compound, symmetry, method, E_f [eV atom⁻¹]
trigonal HfNb3Sc2C2, P3m1, ML-r²SCAN, -0.43